W$_{2}$AlSi$_{3}$ [C2, No. 5] / ML-r2SCAN / interband ε$_{2}$ at 3 eV 15.3
NiHf$_{3}$F$_{18}$ [P321, No. 150] / ML-HSE06 / predicted band gap with SOC 2.34 eV